Estimates, from a fitted model

For each compound: ML-estimated energy gap [eV]; ML-estimated thermal conductivity [W/(m K)]
Ru0.97Ir0.03O2 is 0.58 30.9
EuTmRbSe3 is 2.09 1.48
In0.07Ga0.93CuS2 is 2.37 4.69
CaHf0.38Zr0.62Fe0.009O3 is 4.96 3.07
Ba5SiP5 is 1.23 1.06
Bi2Se0.98S0.4662O0.2738Te1.22 is 0.36 0.52
KNaO (P4/nmm) is 3.40 2.62
BaFO2Sb is 3.53 1.59
orthorhombic AgO7PSe2 (Cmcm) is 3.89 1.25
Sm2CdSe4 is 1.82 1.75
orthorhombic Cs0.8Rb1.2MgSn3Se8 (P212121) is 1.97 0.50
As5Ba5Nb is 0.76 0.96
MgCd3.8Hg0.2Te5 is 1.63 1.42
orthorhombic RbSe6Y2 (Immm) is 1.46 2.39
Ga6.18Sb19.82S38 is 1.78 1.02
Al0.43Ga1.57O3 is 5.26 9.8